Machine-learning estimates, not calculations

Within ML-r²SCAN, interstitial vanadium diffusion in monoclinic hafnium oxide (HfO2) (P2_1/c, monoclinic) (monoclinic, q=+3) is found to have a migration barrier of 2.5 eV.